Q: What does ML-r2SCAN+rVV10 give for a dilute Sn dopant in Bi (R-3m)?
A: The dissolution energy from the elemental solute is 0.24 eV.